These calculated values have been blurred a little, so none is exact.

For the electron barrier from InAs₀.₁₂₅P₀.₈₇₅ into InP of the interface of InP₀.₈₇₅As₀.₁₂₅ with indium phosphide, pseudomorphic on GaAs₀.₅Sb₀.₅(001), approximate HSE06 + spin-orbit coupling yields about -0.1 eV.
For a-Ti₀.₅₀(Si,Ge)0.50/Si₀.₅Ge₀.₅ contact sample 9 with Al incorporated on Ge site 4 (layer 1, neighbouring atoms: 3 Ti, 2 Ge, 1 Si), the energy change on segregation from the bulk at the approximate r²SCAN (VASP, relaxed, k points: 4) level of theory is about -0.3 eV.
Q: What is the approximate r2SCAN binding energy Eb for F_O⁰ + P_Si¹⁺ ⇌ (F_O–P_Si)¹⁺ (> 0 is attractive) for F on O's site next to P on Si's site in Si2N2O (Cmc21) (remark: the host may rearrange around F_O(0))? A: 1.21 eV.
As for zinc occupying the germanium site at the interface of GaAs grown on (001)-oriented germanium (1.55·10¹⁴ at./cm²), the energy for Ge-site substitution in the third atomic layer of Ge with respect to the main interfacial site with approximate r2SCAN comes out at 0.8 eV.
With approximate PBE0, the binding energy Eb for Zn_Al¹⁻ + Cuᵢ¹⁻ ⇌ (Zn_Al–Cuᵢ)²⁻ (> 0 is attractive) for a zinc–copper defect pair (Zn_Al–Cuᵢ) in α-Al₂O₃ (remark: the host may rearrange around Zn_Al–Cu_i(-2); Zn_Al–Cu_i can rearrange into a lower defect; the host may rearrange around Cu_i(-1)) is about 0.34 eV.
Note on He migration by the interstitial mechanism in WSe2 (P63/mmc, bulk 2H, charge 0): barrier to migration along the (0 0 1) plane with approximate r2SCAN is about 0.87 eV.
For the S-doped Cu Σ13(320) GB (S_i at site 1 + S_Cu at the open site), the segregation energy per defect at the approximate r2SCAN level of theory is about -1.0 eV.
